Machine-learning estimates, not calculations

hexagonal germanium dioxide, arsenic incorporated on the oxygen sublattice adjacent to magnesium incorporated on the germanium sublattice; ML-DFT-HSE06 (remark: shallow levels aren't counted); (+/0) thermodynamic transition level above the valence band edge: 3.45 eV
cubic tantalum carbide in Fm-3m, diffusion of tantalum-site lutetium via tantalum vacancies, rock-salt; ML-DFT-r2SCAN; migration barrier: 4.96 eV